Machine-learning estimates, not calculations

With ML-predicted r²SCAN+rVV10, we obtain for the tetragonal PbTiO3(100)/Ba2NF(10-14) interface a work of separation of 3 J/m².